formula	space group	method	density of states at the Fermi level [per eV per atom]
TiSiSb	P4/nmm	ML-r²SCAN	0.394